Rough figures, taken from calculations and perturbed at random

| Compound | Space group | Case | Theory | Remark | Result |
|---|---|---|---|---|---|
| monoclinic HfO2 | P21/c | Sr on Hf's site | approximate DFT-HSE06 | the host may rearrange around Sr_Hf(+2); the host may rearrange around Sr_Hf(+1) | (+2/+1) CTL above the VBM -0.01 eV |
| bixbyite In2O3 | Ia-3, no. 206 | Hf atom occupying an In lattice site paired with a N atom occupying an O lattice site | approximate DFT-HSE06 | Hf_In–N_O(+3) has rearranged away from the named sites | (+3/+2) CTL above the VBM 0.58 eV |
| beta-Si3N4 | P63/m, no. 176 | Si vacancy paired with an O interstitial defect | approximate DFT-HSE06 | v_Si–O_i(+2) can rearrange into a lower defect; v_Si–O_i(0) can rearrange into a lower defect; v_Si–O_i can rearrange into a lower defect | (+2/0) CTL above the VBM 1.06 eV |
| alpha-quartz SiO2 | P3221, no. 154 | F atom occupying an O lattice site paired with a Mg atom occupying a Si lattice site | approximate DFT-HSE06 | F_O–Mg_Si(-3) may not be converged; at or just beyond a band edge in HSE06 | (−1/−3) CTL above the VBM 8.13 eV |
| anatase TiO2 | I41/amd, no. 141 | F atom occupying an O lattice site paired with a Ti vacancy | approximate DFT-HSE06 | the host may rearrange around F_O–v_Ti(+1) | (+1/−3) CTL above the VBM 1.43 eV |
| rutile SnO2 | P42/mnm, no. 136 | Nb atom occupying a Sn lattice site paired with an O vacancy | approximate DFT-HSE06 | - | (+3/+1) CTL above the VBM 2.58 eV |
| ordered Hf0.5Zr0.5O2 | Pc, no. 7 | Sr atom occupying a Hf lattice site paired with a H interstitial defect, an ordered alloy | approximate DFT-HSE06 | the host may rearrange around Sr_Hf–H_i(+1) | (+1/−1) CTL above the VBM 1.82 eV |
| monoclinic ZrO2 | P21/c | La on Zr's site next to interstitial H | approximate DFT-HSE06 | - | (+1/0) CTL above the VBM 0.06 eV |
| tetragonal SrTiO3 | - | Nb atom occupying a Ti lattice site paired with a Sr vacancy | approximate DFT-HSE06 | sensitive to the host's soft mode; the perfect host can distort, which the reference lacks; the host may rearrange around Nb_Ti–v_Sr(+2); a lower state of Nb_Ti–v_Sr(+2) may be missing | (+2/−1) CTL above the VBM 0.9 eV |
| 4H-SiC | P63mc | Be on Si's site next to vanadium (V, which isn't a vacancy) on Si's site | approximate DFT-HSE06 | at or just beyond a band edge in HSE06 | (−2/−3) CTL above the VBM 3.27 eV |
| zinc-blende AlAs | F-43m | vacancy of Al next to interstitial H | approximate DFT-HSE06 | v_Al–H_i can rearrange into a lower defect | (0/−1) CTL above the VBM 0.77 eV |
| zinc blende GaSb | - | Sb vacancy | approximate DFT-HSE06 | v_Sb can rearrange into a lower defect; at or just beyond a band edge in HSE06 | (+3/+1) CTL above the VBM -0.14 eV |
| wurtzite AlN | P63mc, no. 186 | Li atom occupying an Al lattice site paired with a N vacancy | approximate DFT-HSE06 | - | (+1/0) CTL above the VBM 1.85 eV |
| α-Al2O3 | R-3c | N on O's site next to Zr on Al's site | approximate DFT-HSE06 | - | (+1/0) CTL above the VBM 1.91 eV |
| MgO | Fm-3m | Ti on Mg's site next to a vacancy of Mg | approximate DFT-HSE06 | - | (+1/0) CTL above the VBM 0.25 eV |
| tungstenite (WS2) | P63/mmc, no. 194 | O atom occupying a S lattice site paired with a Re atom occupying a W lattice site | approximate DFT-HSE06 | - | (+1/0) CTL above the VBM 0.63 eV |